Estimates, from a fitted model

# ML-estimated formation energy [eV/atom]; ML-estimated volume per atom V₀ [Å³ per atom]; ML-estimated shear modulus G [gigapascals]; ML-estimated temperature of fusion [kelvins]
Zr3SnO8: -3.3 11.5 77 2316
Rb2NaErI6: -1.6 43 6.5 891
Ta3S5: -1.2 17.8 60 1749
Sb8Se9: -0.23 27 19.1 890
K4CdBr6: -1.8 33 7.7 814
Te2AlNi9: -0.28 13.3 55 1436
Cd2O6: -0.53 12.8 27.8 865
CoNd0.7O2.982Sm0.3: -2.6 10.9 90 1966